- manganese molybdenum oxide MnMo3O7 (space group R3), (0001) surface: ML-DFT-r2SCAN surface energy 0.97 J/m2
- BiP2O6 (space group Cmcm), (001) surface: ML-DFT (LDA) surface energy 0.35 J/m2
- In31RuTe16S32 (space group Cm), (130) surface: ML-r²SCAN+rVV10 surface energy 0.52 J/m2
- Hg3Si2O6 (space group P-1), (011) surface: ML-DFT-r2SCAN surface energy 0.37 J/m2
- Cs2Bi2Te3 (space group C2/c), (310) surface: ML-r²SCAN+rVV10 surface energy 0.24 J/m2
- Mg2SiO4 (space group Imma), (110) surface: ML-DFT-r2SCAN surface energy 1.49 J/m2
- Mo8PtW6Au5 (space group I4/mmm), (100) surface: ML-DFT-r2SCAN surface energy 2.43 J/m2
- Ba2MgGe2SbF17 (space group I-4m2), (112) surface: ML-r²SCAN+rVV10 surface energy 0.39 J/m2
- BaSn3Te3Se3 (space group C2/c), (001) surface: ML-DFT-r2SCAN surface energy 0.17 J/m2
- Li2LaY intermetallic (space group Fm-3m), (111) surface: ML-DFT-r2SCAN surface energy 0.74 J/m2
- La4Zn2Cu8Ge4P3 (space group P-4m2), (112) surface: ML-DFT-r2SCAN surface energy 1.11 J/m2
- Wadsley–Roth TiNb2O7, (010) surface: ML-r²SCAN+U surface energy 0.84 J/m2
- potassium gold antimonide K3Au2Sb3 (space group Cmcm), (010) surface: ML-DFT-r2SCAN surface energy 0.22 J/m2
- lead tin germanide PbSn2Ge (space group I-42d), (101) surface: ML-DFT-r2SCAN surface energy 0.55 J/m2
- Y8Bi2PdAu3 intermetallic (space group Cmm2), (100) surface: ML-r²SCAN+rVV10 surface energy 1.12 J/m2
- ErGeSe3 (space group R-3), (0001) surface: ML-r²SCAN+rVV10 surface energy 0.13 J/m2
- strontium titanium tantalum oxide Sr4TiTa3O12 (space group P4/mmm), (103) surface: ML-DFT-r2SCAN surface energy 1.35 J/m2
- zirconium indium telluride Zr2InTe (space group P4/mmm), (212) surface: ML-DFT-r2SCAN surface energy 0.90 J/m2
- CdMnSn2O7 (space group Cmcm), (011) surface: ML-DFT-r2SCAN surface energy 1.28 J/m2
- Zn3PBr2F (space group Pm), (10-3) surface: ML-r²SCAN+rVV10 surface energy 0.37 J/m2
- Mg5RhPt6 intermetallic (space group Immm), (310) surface: ML-DFT-r2SCAN surface energy 1.64 J/m2
- Ba2NF (space group Fd-3m), (210) surface: ML-DFT-r2SCAN surface energy 0.43 J/m2
- NiLaO(PO4) (space group Pnma), (100) surface: ML-r²SCAN+U surface energy 0.92 J/m2
- lanthanum gallium oxide LaGaO3 (space group R-3c), (01-12) surface: ML-DFT-r2SCAN surface energy 1.40 J/m2